tetragonal Ga₂Ni₄Ca(321) slab (I4/mcm, No. 140)
functional: ML-DFT-LDA
E_vac − E_F: 4.2 eV

LaMn2Al10 (Cmcm), (100) surface
functional: ML-r2SCAN meta-GGA
E_vac − E_F: 4.1 eV